PaRbSe3 in P63/mmc / ML-HSEsol / estimated energy band gap 1.54 eV